Estimates, from a fitted model

Each compound, then its ML-estimated volume per atom [Å^3]
Sm15Ge44Pd52 = 17.01
CrSn3F9 = 16.03
GeTa3Se6 = 21.5
MnVPb2 = 20.2
Ca2CS3F2 = 18.05
N3C = 12.41
EuTiTeO6 = 12.91
Rb0.6K0.4Cu3S2 = 18.87
FeP4HO12 = 12.08
LaPdSn = 23.9
HZnAsSe3 = 22.6
Cr2P2H7BrO10 = 10.75
Mn5P3ClS12 = 21.3
InH6B5NCl4 = 15.22
ReI2 (Cmce) = 33.1
Ca0.95Eu0.05 (Fm-3m) = 44.1